In place of calculations or measurements, all entries below give a machine-learned model's estimate of what the named method would yield. Some random noise has been added.

Property: segregation energy (best interface site versus semiconductor bulk, negative values favour pile-up); system: the Cl interstitial at the plane of contact between Hf2Si and SiGe(001) (remark: an idealized interface); ML-estimated r2SCAN value: about -3.38 eV.
ML-estimated r2SCAN puts the solute segregation energy (energy with the dopant at its preferred interface site less that with it in the semiconductor) for an interstitial H atom at the interface that Si(001) forms with Nb3Ge (remark: an idealized interface) at -1.4 eV.
Modelling Mg at a site normally held by Si sitting between the BaGe film and the Si(001) surface (remark: an idealized interface) with ML-estimated r2SCAN, one finds that the bulk-to-interface segregation energy is -1.9 eV.
For P substituting for Si sitting between the Ca2N (relaxed from COD 2200084) film and the Si(111) surface (remark: an idealized interface), the segregation energy (negative when the best interface site is more stable than a site inside the semiconductor) expected from ML-estimated r2SCAN is -1.46 eV.
For an interface between Ni2Si and Ge(001) containing a single vanadium interstitial (remark: an idealized interface), ML-estimated r2SCAN gives the segregation energy (final minus initial energy as the dopant leaves the semiconductor interior for the best interface site) as about -2.41 eV.
For reference, the ML-estimated r2SCAN segregation energy (minimum dopant energy over interface sites minus its energy within the semiconductor) for the Lu5Si3/Ge(001) interface with the Nb interstitial (remark: an idealized interface) is about -2.77 eV.
If you need the dopant segregation energy for Ru at an interstitial site sitting between the Er5Si3 film and the Si(001) surface (remark: an idealized interface), ML-estimated r2SCAN gives about -3.0 eV.
Note on an interface between Ta and SiGe(110) containing a single Cr interstitial (remark: an idealized interface): best-site segregation energy with ML-estimated r2SCAN is -2.6 eV.
With ML-estimated r2SCAN, the best-site segregation energy for S at an interstitial site located at the Si(001)/HfRh (relaxed from COD 1522742) boundary (remark: an idealized interface) is about -2.2 eV.
Here the minimum segregation energy (interface minus semiconductor interior, at the most favourable site) for N substituting for Si sitting between the LaSn3 film and the Si(110) surface (remark: an idealized interface) is given by ML-estimated r2SCAN as -4.3 eV.
Here the energy of segregation (dopant at the optimal interface site minus dopant in the semiconductor) for the As_Si substitutional defect at the buried interface of Cr3Ga-covered Si(110) (remark: an idealized interface) is given by ML-estimated r2SCAN as about -0.4 eV.
We consider an interstitial C atom located at the Si(110)/Ti2AlN boundary (remark: an idealized interface), for which the ML-estimated r2SCAN segregation energy per atom (most stable interface position minus a position inside the semiconductor) is -4.22 eV.
Density functional theory with ML-estimated r2SCAN puts the bulk-to-interface segregation energy for a single P atom replacing Si at the interface that Si(001) forms with amorphous Ta0.7Ga0.3O2.2 (remark: an idealized interface; a learned potential made the glass) at about -0.73 eV.
The dopant segregation energy that ML-estimated r2SCAN assigns to substitutional Sb at the interface between Mg2La (relaxed from COD 2206344) and Si(111) (remark: an idealized interface) is -1.63 eV.
Note that the ML-estimated r2SCAN best-site segregation energy (interface minus semiconductor interior) for Cu at an interstitial site located at the Si(001)/NbB boundary (remark: an idealized interface) is -1.6 eV.
The table lists the ML-estimated r2SCAN segregation energy per dopant atom for the YIn/Si(111) heterointerface hosting the Au interstitial (remark: an idealized interface) as -4.1 eV.
In the ML-estimated r2SCAN description of interstitial Fe at the junction of YGa2 and Si(001) (remark: an idealized interface), the best-site segregation energy is about -2.42 eV.
